Output of a DFT surrogate

Ir3 O8 Sr2 (C222_1, no. 20) by ML-HSEsol => ε_∞ 7.47